Estimates for ideal, clean interfaces

With ML-r²SCAN+rVV10, we obtain for VNi3(112) [I4/mmm] on a disilicon dinitride oxide (010) [Cmc21] substrate (remark: this method failed a lab check: work of separation) a work of separation per unit area of 3.02 J/m^2.